Estimates, from a fitted model

For each compound: ML-estimated formation energy [eV/atom]; ML-estimated polycrystalline Young's modulus [gigapascals]; ML-estimated nanoindentation hardness [HV]
BNi$_2$Sn: -0.24 150 641
NBr$_3$: 0.20 13 57
NiFeGa$_2$: -0.30 160 351
AgSi$_2$: 0.09 100 520
Ti$_{1.39}$Zr$_{3.61}$Si$_3$: -0.91 230 1310
CrCl2O4: -0.93 20 151
GeAl: -0.05 100 421
Mg$_{0.81}$Zn$_{0.19}$O: -2.87 280 911
Ag$_{0.1}$Te$_{0.9}$: 0.00 38 98
Ni$_4$Sc$_3$: -0.51 120 622
lutetium(III) selenide: -2.02 74 293
SiSb$_2$: -0.01 69 291
C$_3$N: 0.19 80 1643
GdCo$_{0.97}$Ni$_{0.03}$O$_{2.968}$: -2.59 230 1113
Sn$_2$CaRb$_6$: -0.30 13 68
NaCo0.08Yb0.92F4: -3.80 90 319